Predictions of a model fitted to DFT for real and hypothetical materials

ML-r2SCAN predicts that orthorhombic Ca$_5$In$_6$Pd$_5$Zn$_4$ (Cmcm) (remark: without LO-TO splitting) has a highest Γ-point phonon frequency of 207 cm⁻¹.
ML-r²SCAN+rVV10 predicts that melt-quenched amorphous Ge–Te–Se (51 at.% Ge, 28 at.% Te and 21 at.% Se) (remark: a learned potential made the glass) has a mass density ρ$_m$ of 5.23 g/cm3.
ML-r2SCAN predicts that triclinic Ag$_{15}$As$_4$Li$_5$Mo$_3$V (P1) has a modulus of rigidity (G) of 28.0 GPa.
ML-PBEsol gives hexagonal AsSc$_2$Se (P6$_3$/mmc) an electrical resistivity at 300 K of 23.1 μΩ-cm.
ML-r²SCAN+rVV10 gives SeI (P-1) an electron effective mass of 0.67 m0.
ML-r2SCAN gives TaPd$_2$ on top of AlGaSb$_2$(001) an interfacial energy per unit area (γ$_{int}$) of 0.22 J/m2.
ML-r2SCAN gives OsSb on amorphous Al2O3 (remark: a learned potential made the glass) an unrelaxed work of adhesion of 0.16 J/m2.
ML-HSE06 predicts that a triclinic HfO$_5$Te(012) slab (P-1) (from the bulk band edges) has a VBM depth below vacuum of 8.48 eV.
ML-r²SCAN+rVV10 with HSE06 band edges predicts that Fm-3m Al(100) on F-43m GaP(110) (remark: this method failed a lab check) has a barrier height Φ$_{Bn}$ of 1.14 eV.
ML-r2SCAN gives Ni6Sn2N (P4/m) a ħω_p of 3.24 eV.
ML-HSE06 predicts that triclinic BaGa$_2$GeSe$_6$ (P1) has an ε$_∞$ of 6.20.
ML-r2SCAN gives the neutral point defect V$_\text{Pt}$ in rhombohedral La$_3$MgPt$_8$ (R3m) (Pt-rich) a ΔE$_f$ of 1.80 eV.
ML-r²SCAN with HSE06 band edges predicts that ScPt on top of O-terminated diamond(001) (remark: this method failed a lab check) has a barrier height Φ$_{Bn}$ of 3.84 eV.
ML-r²SCAN+rVV10 with HSE06 band edges predicts that the Mo$_2$B(101)/monoclinic Al$_2$O$_3$(100) interface (remark: this method failed a lab check) has a barrier height Φ$_{Bn}$ of 1.98 eV.
ML-r²SCAN+rVV10 predicts that bilayer NiNBr (group 59) (remark: this method failed a lab check) has a W$_{sep}$ of 0.249 J/m2.
ML-r2SCAN predicts that a monoclinic CaGe$_2$Zn(010) slab (P2$_1$/m) has a surface energy of 0.72 J/m2.